Approximate values from a learned model for real and hypothetical materials

When YHfO4 (space group P-1) is calculated with ML-r2SCAN, the electronic permittivity by r2SCAN is 4.2.
When La2CdFeO6 (space group R3) is calculated with ML-HSE06, the electronic permittivity is 6.0.
We ran ML-r²SCAN and r²SCAN+rVV10 on Cs2Rb2Zr3Se14 (space group P-1) and found that its electronic permittivity is 5.8.
We ran ML-r2SCAN on K6CaBr8 (space group Fm-3m) and found that its electronic permittivity by r2SCAN is 2.4.
When BaLa2Y2Hf4Se16 (space group P1) is calculated with ML-HSE06, the electronic permittivity is 8.
We ran ML-r2SCAN on BaCdV2O7 (space group Pnma) and found that its electronic permittivity is 3.8.
We ran ML-r²SCAN and r²SCAN+rVV10 on YAlP4Se3O3 (space group P21/c) and found that its electronic permittivity is 5.4.
When CaAl2Te4 (space group I-4) is calculated with ML-r2SCAN, the electronic permittivity by r2SCAN is 6.1.
When MgHCl (space group P4/nmm) is calculated with ML-r2SCAN, the electronic permittivity by r2SCAN is 3.2.
We ran ML-r²SCAN+U and HSE06 on BaMo(AsO4)2 (space group P-3) and found that its electronic permittivity is 3.4.
When TaAl4V3O16 (space group P63) is calculated with ML-r2SCAN, the electronic permittivity by r2SCAN is 3.7.
We ran ML-HSE06 on CsN3H (space group P1) and found that its electronic permittivity is 2.4.
We ran ML-r2SCAN on ZnLi2GeS4 (space group Pmn21) and found that its electronic permittivity by r2SCAN is 4.6.
When Ba4Pu2NbSnSb3O18 (space group P-1) is calculated with ML-r2SCAN, the electronic permittivity by r2SCAN is 5.1.
We ran ML-r2SCAN on Bi6SnO8(PO4)2 (space group C2) and found that its electronic permittivity is 4.6.
When MgTlSn2S2I2O16 (space group P-1) is calculated with ML-r2SCAN, the electronic permittivity is 3.4.
We ran ML-r2SCAN on Sr2Nb2AlF17 (space group P21/m) and found that its electronic permittivity is 2.3.
When Ge2Se3S (space group Cm) is calculated with ML-r²SCAN and r²SCAN+rVV10, the electronic permittivity is 5.3.
When HfVO4 (space group I41/a) is calculated with ML-r2SCAN, the electronic permittivity is 6.1.
We ran ML-r²SCANh on Ba3Hf6C2O11 (space group P2/c) and found that its electronic permittivity is 5.0.
We ran ML-HSE06 on YbSi8Rh7Se8 (space group P1) and found that its electronic permittivity is 16.
When Ca3In4O9 (space group Cmm2) is calculated with ML-r2SCAN, the electronic permittivity is 4.1.
When Fe2ScTiO6 (space group R3) is calculated with ML-r²SCAN+U, the electronic permittivity is 6.0.
When RbVWO6 (space group Pna21) is calculated with ML-r2SCAN, the electronic permittivity by r2SCAN is 4.6.
When BaLaAgO3 (space group P21/m) is calculated with ML-r2SCAN, the electronic permittivity is 4.1.
We ran ML-r2SCAN on SnTaO4 (space group I-42m) and found that its electronic permittivity by r2SCAN is 5.3.
When Cs2PtNpO6 (space group I4/mmm) is calculated with ML-r²SCAN+U and HSE06, the electronic permittivity is 5.5.
We ran ML-HSE06 on Ni2V2O7 (space group P21/c) and found that its electronic permittivity is 4.4.
We ran ML-r2SCAN on LiYHf2Ge3N8 (space group P2/m) and found that its electronic permittivity by r2SCAN is 6.0.
We ran ML-r²SCAN+rVV10 and HSE06 on K2Mn3Se4 (space group Ibam) and found that its electronic permittivity is 4.6.
We ran ML-r2SCAN on Bi2ZnPtO6 (space group R3) and found that its electronic permittivity is 7.2.
We ran ML-r2SCAN on CuTiO3 (space group P21/c) and found that its electronic permittivity by r2SCAN is 7.0.